{"formula": "hexagonal Zn2PtMg3Y3", "sg": "P-62m", "xc": "ML-r²SCAN", "free-carrier plasma frequency [eV]": 3.7}
{"formula": "monoclinic K2SiSe3", "sg": "C2/m", "xc": "ML-r²SCAN+rVV10", "lattice contribution to the thermal conductivity at room temperature (directional average, single isotope per element, r2SCAN + BTE) [W/m-K]": 0.6}
{"formula": "In0.1875Al0.6875Ga0.125As/GaP0.6875Sb0.3125 on GaAs(001)", "xc": "ML-HSE06+SOC", "remark": "this method failed a lab check", "conduction band offset (GaP0.6875Sb0.3125 relative to In0.1875Al0.6875Ga0.125As) [eV]": 0.1}
{"formula": "Ni(111) coating on Al-terminated Ti2AlC(0001)", "xc": "ML-r²SCAN+rVV10", "remark": "this method failed a lab check", "W_sep [J m⁻²]": 4.2}
{"formula": "TlB6Sb3C2O18", "sg": "R3", "xc": "ML-r²SCAN+rVV10", "electron effective mass [mₑ]": 4}
{"formula": "hafnium-germanium-antimony-sulfur glass (44 at.% Hf, 7 at.% Ge, 18 at.% Sb and 31 at.% S)", "xc": "ML-r²SCAN with HSE06's shift", "remark": "a learned potential made the glass; this method failed a lab check", "estimated Tauc gap [eV]": 2.1}
{"formula": "Cu3CoRh2O6", "sg": "C2/m", "xc": "ML-r²SCAN+U", "estimated E_gap [eV]": 1.2}
{"formula": "interface of In0.125Ga0.875As0.6875P0.3125 with InAlP (50% In), coherently strained to (110)-oriented InP", "xc": "ML-HSE06+SOC", "remark": "this method failed a lab check", "conduction band offset (In0.5Al0.5P relative to In0.125Ga0.875As0.6875P0.3125) [eV]": 0.5}
{"formula": "rhombohedral Gd8Sb4S3", "sg": "R-3m", "xc": "ML-r²SCAN", "estimated E_gap [eV]": 0.0}
{"formula": "cubic RuNaCs2Br6", "sg": "Fm-3m", "xc": "ML-r²SCAN", "m_h* [mₑ]": 6}
{"formula": "Fm-3m SrF2(111) on R-3m NiBr2(0001)", "xc": "ML-r²SCAN+rVV10 with HSE06 band edges", "valence band offset (SrF2 relative to NiBr2) [eV]": -2.0}
{"formula": "rhombohedral Hf2CAs(0001) surface", "sg": "R3m", "xc": "ML-r²SCAN", "E_surf [J m⁻²]": 1.7}
{"formula": "hexagonal BiAgSeS", "sg": "P63mc", "xc": "ML-r²SCAN+rVV10", "m_h* [mₑ]": 1.1}
{"formula": "β-Al1.5In0.25Ga0.25O3/β-AlIn0.5Ga0.5O3 on β-Al0.75In0.5Ga0.75O3(010)", "xc": "an ML model of a dielectric-dependent hybrid+SOC", "remark": "this method failed a lab check", "conduction band offset (β-AlIn0.5Ga0.5O3 relative to β-Al1.5In0.25Ga0.25O3) [eV]": -0.8}
{"formula": "orthorhombic AgBa2", "sg": "Cmcm", "xc": "ML-r²SCAN", "free-carrier plasma frequency [eV]": 2.7}
{"formula": "cubic K2SnCl6(100)/tetragonal K2PtCl4(001) interface", "xc": "ML-r²SCAN+rVV10 with HSE06 band edges", "valence band offset (K2SnCl6 relative to K2PtCl4) [eV]": -1.8}